| compound | method | remark | static relative permittivity |
|---|---|---|---|
| amorphous As7Se66Nb27 | ML-r2SCAN | a learned potential made the glass | 15 |
| (HfO₂)₀.₆₂₁(Al₂O₃)₀.₁₂₆(SiO₂)₀.₂₃(La₂O₃)₀.₀₂₃ glass | ML-r2SCAN | a learned potential made the glass | 13 |
| (ZrO₂)₀.₆₉₃(Y₂O₃)₀.₁₈₃(La₂O₃)₀.₁₂₄ glass | ML-r2SCAN | a learned potential made the glass | 23 |
| Si₉₄H₆ glass (2.427 g/cm3) | ML-r2SCAN | a learned potential made the glass | 17 |
| amorphous Si72B19Ga9 oxynitride with 22% N | ML-r2SCAN | a learned potential made the glass | 4.9 |
| (CaO)₀.₅₅₁(SiO₂)₀.₃₆₈(B₂O₃)₀.₀₈₁ glass | ML-r2SCAN | a learned potential made the glass | 9 |
| amorphous Al94H6 at 2.226 g/cm³ | ML-r2SCAN | a learned potential made the glass | 15 |
| amorphous Si85Li12Au3 oxide | ML-r2SCAN | a learned potential made the glass | 4.4 |
| (GeO₂)₀.₅₄₁(SiO₂)₀.₄₃₉(La₂O₃)₀.₀₂ glass | ML-r2SCAN | a learned potential made the glass | 5.4 |
| amorphous Fe63Ca33Mg4 oxide | ML-r2SCAN | a learned potential made the glass | 13 |
| amorphous Hf33Ta31Bi19Ni17 oxide | ML-r2SCAN | a learned potential made the glass | 20 |
| Ge₆Te₅₆Se₃₈ glass (at.%) | ML-r2SCAN | a learned potential made the glass | 25 |
| (In₂O₃)₀.₅₇₅(SiO₂)₀.₂₅₂(ZnO)₀.₁₇₃ glass | ML-r2SCAN | a learned potential made the glass | 14 |
| (SiO₂)₀.₆₇(GeO₂)₀.₂₆(MgO)₀.₀₇ glass | ML-r2SCAN | a learned potential made the glass | 4.7 |
| Hf₅₀Fe₁₃H₃₇ glass (at.%, 1.885 g/cm3) | ML-r2SCAN | a learned potential made the glass | 16 |
| amorphous Ba56Si44 oxide | ML-r2SCAN | a learned potential made the glass | 12 |